Estimates for ideal, clean interfaces

{"compound": "hexagonal Co(0001)/orthorhombic LaRh(010) interface", "method": "ML-predicted r2SCAN+rVV10", "work of separation [J/m²]": 2.6}
{"compound": "orthorhombic TiSi(001)/cubic K(100) interface", "method": "ML-predicted r2SCAN+rVV10", "work of separation [J/m²]": 0.8}
{"compound": "hexagonal Hf(0001)/cubic KMgH3(110) interface", "method": "ML-predicted r2SCAN+rVV10", "remark": "this method failed a lab check: work of separation", "work of separation [J/m²]": 2}
{"compound": "cubic HoRh(111)/rhombohedral RbDyO2(10-14) interface", "method": "ML-predicted r2SCAN+rVV10", "remark": "this method failed a lab check: work of separation", "work of separation [J/m²]": 1.2}
{"compound": "cubic Co2FeAl(110)/cubic YSe(100) interface", "method": "ML-predicted r2SCAN+rVV10", "work of separation [J/m²]": 2}
{"compound": "cubic Nb(110)/trigonal SrMg2Sb2(0001) interface", "method": "ML-predicted r2SCAN+rVV10", "remark": "this method failed a lab check: work of separation", "work of separation [J/m²]": 1.6}
{"compound": "Pm-3m TiRu(100) on P42/mnm TiO2(100)", "method": "ML-predicted r2SCAN+rVV10", "remark": "this method failed a lab check: work of separation", "work of separation [J/m²]": 2.9}
{"compound": "tetragonal Zr2Ni(211)/cubic V3Sb(110) interface", "method": "ML-predicted r2SCAN+rVV10", "work of separation [J/m²]": 4.6}
{"compound": "trigonal Ti6O(0001)/cubic V(110) interface", "method": "ML-predicted r2SCAN+rVV10", "work of separation [J/m²]": 5}
{"compound": "hexagonal Nb4AlC3(0001)/cubic NaCl(110) interface", "method": "ML-predicted r2SCAN+rVV10", "remark": "this method failed a lab check: work of separation", "work of separation [J/m²]": 0.6}
{"compound": "Pm-3m NdCd(110) on Pm-3m ScPt3(100)", "method": "ML-predicted r2SCAN+rVV10", "work of separation [J/m²]": 3.7}
{"compound": "orthorhombic TaNi3(010)/cubic Na2Te(110) interface", "method": "ML-predicted r2SCAN+rVV10", "remark": "this method failed a lab check: work of separation", "work of separation [J/m²]": 1.4}
{"compound": "Pm-3m TiRe(111) on P63/mcm Ta5N6(0001)", "method": "ML-predicted r2SCAN+rVV10", "work of separation [J/m²]": 4.2}
{"compound": "HfO2(110) [Pca21]/hexagonal CuI(11-20) interface", "method": "ML-predicted r2SCAN+rVV10", "work of separation [J/m²]": 0.6}
{"compound": "W(110) [Pm-3n]/cubic CuAu3(111) interface", "method": "ML-predicted r2SCAN+rVV10", "work of separation [J/m²]": 3.9}
{"compound": "Pmmn Cu3Sn(100) on 4H SiC(10-10)", "method": "ML-predicted r2SCAN+rVV10", "remark": "this method failed a lab check: work of separation", "work of separation [J/m²]": 2.4}
{"compound": "hexagonal CrSi2(10-10)/cubic PbS(100) interface", "method": "ML-predicted r2SCAN+rVV10", "work of separation [J/m²]": 1.7}
{"compound": "Au(001)/B-ended MgB2(10−14)", "method": "ML-predicted r2SCAN+rVV10", "remark": "this method has passed no lab check, and failed one on pairs that react", "work of separation [J/m²]": 2.4}
{"compound": "monoclinic MoO2(100)/cubic YPt2(111) interface", "method": "ML-predicted r2SCAN+rVV10", "work of separation [J/m²]": 2.8}
{"compound": "Fd-3m TiW(110) [bcc (110)] on I4/m Hf5Te4(110)", "method": "ML-predicted r2SCAN+rVV10", "work of separation [J/m²]": 2.3}
{"compound": "P63/mmc Zr3Al3C5(0001) on I-4 Ti3Ge(101)", "method": "ML-predicted r2SCAN+rVV10", "work of separation [J/m²]": 2.7}
{"compound": "Fm-3m Co(111) on P21/c ZrO2(110)", "method": "ML-predicted r2SCAN+rVV10", "remark": "this method failed a lab check: work of separation", "work of separation [J/m²]": 1.3}
{"compound": "P6/mmm YSi2(10-11) on P-6m2 ZrTe(10-11)", "method": "ML-predicted r2SCAN+rVV10", "work of separation [J/m²]": 1.9}
{"compound": "tetragonal Pa(110)/orthorhombic ZrSi(001) interface", "method": "ML-predicted r2SCAN+rVV10", "work of separation [J/m²]": 3.3}